Estimated by a model fitted to DFT

surrogate r²SCAN+rVV10 gives Ag (001) on SiO$_{2}$ (001) (α-cristobalite structure) (remark: this method failed a lab check: a work of adhesion's change between two substrates) a work of separation of 1.14 J/m².

surrogate r²SCAN+rVV10 predicts that a Fm$\bar{3}$m Cs$_{2}$TeBr$_{6}$ (111)/P6$_{3}$/mmc BN (0001) junction has a work of separation of 0.24 J/m².

surrogate r²SCAN+rVV10 gives an I$\bar{4}$3d Th$_{3}$P$_{4}$ (110)/Fm$\bar{3}$m Mg$_{2}$Si (110) junction a work of separation of 1.51 J/m².

surrogate r²SCAN+rVV10 predicts that a Pm$\bar{3}$m RuAl (111)/Fm$\bar{3}$m NbN (100) junction has a work of separation of 3.5 J/m².

surrogate r²SCAN+rVV10 gives Y(0001) on LaGaO3(010) (orthorhombic perovskite structure) (remark: this method failed a lab check: a work of adhesion's change between two substrates) a work of separation of 3.86 J/m².

surrogate r²SCAN+rVV10 predicts that an I4/mcm Cr$_{5}$B$_{3}$ (001)/P2$_{1}$3 PtAl (100) junction has a work of separation of 4.19 J/m².

surrogate r²SCAN+rVV10 gives a C2/c ZnSiO$_{3}$ (100)/Fd$\bar{3}$m Ge (111) junction a work of separation of 1.25 J/m².

surrogate r²SCAN+rVV10 predicts that P4/mbm Hf3Si2(110) on C2/m TiO(201) has a work of separation of 3.19 J/m².

surrogate r²SCAN+rVV10 gives Zr (0001) on Ti-terminated CaTiO$_{3}$ (010) (orthorhombic perovskite type) (remark: this method failed a lab check: a work of adhesion's change between two substrates) a work of separation of 2.85 J/m².

surrogate r²SCAN+rVV10 gives R-3 Pd20Te7(11-20) on Pnma FeB(001) a work of separation of 2.55 J/m².

surrogate r²SCAN+rVV10 predicts that Ti (0001) on CaSnO$_{3}$ (001) (orthorhombic perovskite type) (remark: this method failed a lab check: a work of adhesion's change between two substrates) has a work of separation of 5.03 J/m².

surrogate r²SCAN+rVV10 predicts that P-3m1 Ba3MgNb2O9(10-12) on F-43m CdS(110) has a work of separation of 0.81 J/m².

surrogate r²SCAN+rVV10 gives P63/mmc Tm(0001) on Pm-3m HfIr3(111) a work of separation of 4.28 J/m².

surrogate r²SCAN+rVV10 gives a Fm$\bar{3}$m Th (111)/Fm$\bar{3}$m MgO (100) junction (remark: this method failed a lab check: work of separation) a work of separation of 0.84 J/m².

surrogate r²SCAN+rVV10 predicts that a Pa$\bar{3}$ PtAs$_{2}$ (110)/I4/mcm SrS$_{2}$ (112) junction has a work of separation of 1.11 J/m².

surrogate r²SCAN+rVV10 gives a P6$_{3}$mc MoN (11$\bar{2}$0)/I4/mcm Pt$_{3}$Ge (101) junction a work of separation of 3.21 J/m².

surrogate r²SCAN+rVV10 gives a P6$_{3}$/mmc Pt$_{2}$Si$_{3}$ (0001)/Fm$\bar{3}$m BaO (100) junction (remark: this method failed a lab check: work of separation) a work of separation of 1.49 J/m².

surrogate r²SCAN+rVV10 gives a P2$_{1}$3 PdGa (110)/P3$_{1}$21 GeO$_{2}$ (10$\bar{1}$1) junction (remark: this method failed a lab check: work of separation) a work of separation of 1.75 J/m².

surrogate r²SCAN+rVV10 gives a Pm$\bar{3}$m LaMg (100)/Im$\bar{3}$m Cr (100) junction a work of separation of 1.98 J/m².

surrogate r²SCAN+rVV10 gives Fm-3m Na2O(111) on R-3m Ba2NF(01-12) a work of separation of 0.76 J/m².

surrogate r²SCAN+rVV10 gives a P$\bar{3}$m1 TiSe$_{2}$ (0001)/Im$\bar{3}$m W (100) junction a work of separation of 2.43 J/m².

surrogate r²SCAN+rVV10 gives a P4$_{2}$/mnm MnO$_{2}$ (100)/Pnma GaO$_{2}$H (100) junction a work of separation of 1.92 J/m².

surrogate r²SCAN+rVV10 predicts that a Pm$\bar{3}$m YMg (110)/P$\bar{3}$m1 Ni$_{2}$In$_{3}$ (01$\bar{1}$1) junction has a work of separation of 2.27 J/m².

surrogate r²SCAN+rVV10 gives a Fm$\bar{3}$m AcH$_{2}$ (110)/R$\bar{3}$m NaErS$_{2}$ (10$\bar{1}$4) junction (remark: this method failed a lab check: work of separation) a work of separation of 0.99 J/m².